Throughout this document, values are a machine-learned model's estimates of what the named functional would produce, not calculations or measurements. Some random noise has been added.

Property: pair binding energy for neutral pair from neutral constituents (> 0 is attractive); system: a W–vacancy defect pair (W(Ga)–V(As)) in zinc-blende gallium(III) arsenide; ML-estimated hybrid DFT (HSE06) value: 1.2 eV.
The entry for the ruthenium(0001)/yttrium orthovanadate (100) junction incorporating 3.4 sulfur atoms per square nanometre (remark: this method failed a lab check: a work of adhesion's change between two substrates) records the ML-estimated r²SCAN+rVV10 work of separation as 0.25 J m-2.
As for the Auᵢ–Cᵢ complex in A-La₂O₃, the pairing energy (neutral defects, energy released on pairing) with ML-estimated hybrid DFT (HSE06) comes out at 2.3 eV.
Evaluating the interfacial segregation energy (energy at the preferred interface site, taking the semiconductor interior as zero) for substitutional magnesium on the Ge site placed at the silver-on-germanium(111) interface (remark: an idealized interface) with ML-estimated DFT (r2SCAN) gives -0.8 eV.
Our ML-estimated hybrid DFT (HSE06) estimate of the E$_b$ (positive means attraction) for neutral pair from neutral constituents for the Be$_{\mathrm{In}}$–Ti$_{\mathrm{In}}$ complex in bixbyite In$_2$O$_3$ (Ia$\bar{3}$) is 2.74 eV.
As for a single cobalt interstitial where yttrium monosilicide meets germanium(110) (remark: an idealized interface), the minimum segregation energy (interface minus semiconductor interior, at the most favourable site) with ML-estimated DFT (r2SCAN) comes out at -2.50 eV.
The short answer is that the ML-estimated hybrid DFT (HSE06) pairing energy for neutral pair from neutral constituents (positive means attraction) for La on Si's site next to interstitial Cl in diamond cubic Si (Fd-3m) is about 2.16 eV.
ML-estimated hybrid DFT (HSE06) pairing energy (> 0 is attractive) for neutral pair from neutral constituents for the complex formed by interstitial Hf and interstitial O in zincblende SiGe (F$\bar{4}$3m, an ordered alloy): 1.1 eV.
What does ML-estimated hybrid DFT (HSE06) give for the pairing energy (> 0 is attractive) for neutral pair from neutral constituents of the complex formed by a Co interstitial defect and a Pd interstitial defect in 3C-CSi? 2.6 eV.
